Zn0.53Ga0.22Si0.22In0.03O1.34 glass | ML-r2SCAN+rVV10 (remark: a learned potential made the glass) | formation energy -2.07 eV per atom
amorphous Ni76Ta15B9 | ML-r²SCAN (remark: a learned potential made the glass) | formation energy -0.13 eV per atom
hafnium calcium silicon oxynitride glass (Hf0.81Ca0.15Si0.04O0.868N0.655) | ML-r2SCAN+rVV10 (remark: a learned potential made the glass) | formation energy -2.77 eV per atom
Co0.55Fe0.39P0.06 glass | ML-r²SCAN (remark: a learned potential made the glass) | formation energy 0.01 eV per atom